These calculated values have been blurred a little, so none is exact.

Using approximate r²SCAN+rVV10 with HSE06 band edges, we find that the EF − Ev at the interface for a cubic LuS (100)/cubic CaS (100) Schottky contact (remark: this method failed a lab check: a barrier's change between two metals on one substrate) is 3.21 eV.
The approximate r²SCAN+rVV10 with HSE06 band edges functional places the EF − Ev at the interface for a bct In (101)/orthorhombic SrGa2Te4 (010) Schottky contact (remark: this method failed a lab check: a barrier's change between two metals on one substrate) at about 0.92 eV.
We consider a NbC contact on GaN (0001) (remark: this method failed its lab check), for which the approximate r²SCAN with HSE06 band edges EF − Ev at the interface is 2.03 eV.
Going by approximate r²SCAN with hybrid band edges, the ΔEv (hole barrier) for amorphous Zn0.7Al0.3O1.15 on GaN (remark: a learned potential made the glass) should be 1.2 eV.
Within approximate r²SCAN+rVV10 with HSE06 band edges, the EF − Ev at the interface for a face-centered cubic Ac (111)/hexagonal CaAgP (10-10) Schottky contact (remark: this method failed a lab check: a barrier's change between two metals on one substrate) comes to 0.83 eV.
Approximate r²SCAN with HSE06 band edges | the a-HfO2/crystalline NbTaN2 interface, with 7 interfacial O atoms per nm² (remark: a learned potential made the glass; doubtful) | EF − Ev at the interface | 2.5 eV
Note that the approximate r²SCAN with HSE06 band edges EF − Ev at the interface for the a-HfSiO4/Pt interface (remark: a learned potential made the glass; doubtful) is about 3.3 eV.
The EF − Ev at the interface for a K contact on Ge (110), according to approximate r²SCAN with HSE06 band edges, is about -0.05 eV.
If approximate r²SCAN+rVV10 with HSE06 band edges is used for a cubic V3Ge (111)/rhombohedral CrGeTe3 (0001) Schottky contact (remark: this method failed a lab check: a barrier's change between two metals on one substrate), the resulting EF − Ev at the interface is about 0.8 eV.
The approximate r²SCAN with HSE06 band edges number for the EF − Ev at the interface of a TiB2 contact on ZnO (10-10) (remark: this method failed its lab check) is about 1.98 eV.
With approximate r²SCAN with HSE06 band edges, the EF − Ev at the interface for a RhIn contact on CdTe (110) (remark: this method failed its lab check) is about 1.00 eV.
